AlBO3 (space group P-62c) / ML-r2SCAN (remark: without LO-TO splitting) / highest phonon wavenumber at q = 0 (without LO–TO splitting) 1348 cm-1